Machine-learning estimates, not calculations

According to ML-predicted r2SCAN+rVV10, orthorhombic CrB(021) on a cubic ZnGa2O4(111) substrate (remark: this method failed a lab check: work of separation) has a W_sep of 3.1 J/m^2. According to ML-predicted r2SCAN+rVV10, P63/mmc Ti2AlN(0001) on C2/m Ca3V2O8(11-2) (remark: this method failed a lab check: work of separation) has a W_sep of 2.59 J/m^2.